interface between Ni3Sn4 and 3C-SiC(001) | ML-DFT (r2SCAN) | energy per unit interface area 1.71 J/m^2
interface between YIr2 and GaAs(110) | ML-DFT (r2SCAN) | energy per unit interface area 0.42 J/m^2
TaSi2 on Ge(001) | ML-DFT (r2SCAN) | energy per unit interface area 1.63 J/m^2
ScB2 on Ga2AsP(001) | ML-DFT (r2SCAN) | energy per unit interface area 0.75 J/m^2
interface between Pb and AlSb(110) | ML-DFT (r2SCAN) | energy per unit interface area 0.50 J/m^2
CaBi2 on SiGe(110) | ML-DFT (r2SCAN) | energy per unit interface area 0.37 J/m^2
interface between LaRu2 and Ge(110) | ML-DFT (r2SCAN) | energy per unit interface area -1.35 J/m^2
V on SiGe(110) | ML-DFT (r2SCAN) | energy per unit interface area 0.22 J/m^2
Nb5Sb4 on BP(110) | ML-DFT (r2SCAN) | energy per unit interface area 1.68 J/m^2
interface between ScNi2Ga and AlN(10-10) | ML-DFT (r2SCAN) | energy per unit interface area 1.30 J/m^2
WSi2 on Ge(110) | ML-DFT (r2SCAN) | energy per unit interface area 1.78 J/m^2
interface between Zr3Ga2 and InGaAs2(110) | ML-DFT (r2SCAN) | energy per unit interface area -0.13 J/m^2
interface between Ti5Ge3 and β-Ga2O3(010) | ML-DFT (r2SCAN) | energy per unit interface area -0.64 J/m^2
interface between CrB and AlGaAs2(001) | ML-DFT (r2SCAN) | energy per unit interface area 2.31 J/m^2
interface between V4As3 and α-Ga2O3(0001) | ML-DFT (r2SCAN) | energy per unit interface area 0.91 J/m^2
interface between TiP and ZnTe(110) | ML-DFT (r2SCAN) | energy per unit interface area 1.23 J/m^2
interface between ErSi and 6H-SiC(0001) | ML-DFT (r2SCAN) | energy per unit interface area 2.04 J/m^2
Sc5Si3 on AlAs(001) | ML-DFT (r2SCAN) | energy per unit interface area -0.02 J/m^2
interface between MoRh3 and AlN(0001) | ML-DFT (r2SCAN) | energy per unit interface area 2.29 J/m^2
interface between VSb2 and Ga2AsP(001) | ML-DFT (r2SCAN) | energy per unit interface area 0.85 J/m^2
interface between LaB6 and AlN(10-10) | ML-DFT (r2SCAN) | energy per unit interface area 2.56 J/m^2
interface between V and AlGaN2(10-10) | ML-DFT (r2SCAN) | energy per unit interface area 0.38 J/m^2
interface between VB2 and SiGe(001) | ML-DFT (r2SCAN) | energy per unit interface area 1.77 J/m^2
PdTe on CdTe(001) | ML-DFT (r2SCAN) | energy per unit interface area 0.59 J/m^2
interface between NbZn3 and InGaAs2(110) | ML-DFT (r2SCAN) | energy per unit interface area 0.94 J/m^2
interface between NiSb and O-terminated diamond(111) | ML-DFT (r2SCAN) | energy per unit interface area -1.84 J/m^2
interface between W and GaSb(001) | ML-DFT (r2SCAN) | energy per unit interface area 1.87 J/m^2
interface between Ti3Pt5 and CdS(10-10) | ML-DFT (r2SCAN) | energy per unit interface area 0.76 J/m^2
interface between TiRe and ZnO(000-1) | ML-DFT (r2SCAN) | energy per unit interface area -1.65 J/m^2
interface between NiSb2 and Ga2AsP(001) | ML-DFT (r2SCAN) | energy per unit interface area 0.89 J/m^2
K on Cd2SeTe(110) | ML-DFT (r2SCAN) | energy per unit interface area -1.95 J/m^2
interface between VPt and AlGaAs2(110) | ML-DFT (r2SCAN) | energy per unit interface area 0.83 J/m^2